Machine-learning estimates, not calculations

## P63/mmc Zr3Al3C5(0001) on R-3m Ba3As2O8(0001)
surrogate r2SCAN+rVV10 results
remark: this method failed a lab check: work of separation
separation work: 0.76 J m⁻²